# Values estimated by a neural network for materials that may not exist (not simulated directly)

* Nb(BO3)(SnO3) (space group P3): ML-r²SCAN+rVV10 bulk modulus B0 149 GPa